Values estimated by a neural network for real and hypothetical materials:

ML-r²SCAN gives Ir and Ti on each other's sites in Ti2Ir (I4/mmm, No. 139) (charge: 0) a ΔE for site exchange of a nearby atom pair of 2.4 eV.